# Output of a DFT surrogate

With ML-r²SCAN, we obtain for Ga2CoMn (P2_1/c, monoclinic) an estimated electronic band gap of 0.00 eV.
Calculations on glassy nickel-zirconium-iron (65 at.% Ni, 20 at.% Zr and 15 at.% Fe) with ML-r²SCAN (remark: a learned potential made the glass; the modulus is about 15% above a fully relaxed glass's) yield a modulus of elasticity in tension of 119 GPa.